CuAl (11-2) deposited on iron (100) by ML-r2SCAN+rVV10 (remark: this method failed a lab check) → ideal work of separation (W_sep) 3.57 J/m²